Surrogate-model predictions for materials that may not exist (not first-principles results).

| Crystal | Space group | Theory | High-frequency dielectric constant ε_∞ |
|---|---|---|---|
| RuBi₂Se₄ | R3̄m | ML-r2SCAN | 19.8 |
| V₂FeCs₂RbO₈ | P3̄ | ML-r2SCAN+U and HSE06 | 3.35 |